Machine-learning estimates, not calculations

compound & functional & work of separation per unit area [J m⁻²] \\
\hline
BaTe (100) (Fm-3m)/NaRhO2 (10-14) (R-3m) & estimated r2SCAN+rVV10 & 0.7 \\
CaAg (111) (Cmcm)/Cr5B3 (112) (I4/mcm) & estimated r2SCAN+rVV10 & 2.5 \\
NbGa3 (101) (I4/mmm)/NiSi (111) (Pnma) & estimated r2SCAN+rVV10 & 3.1 \\
P63/mmc Tc(10-11) on P63/mmc Tm(10-11) & estimated r2SCAN+rVV10 & 3.9 \\